Surrogate-model predictions

ML-HSE06 gives Ta on Ge's site next to Zn on Ge's site in alpha-quartz GeO2 [P3121] a binding energy (positive if they attract) (Fermi level at the conduction band's bottom) of 1.42 eV.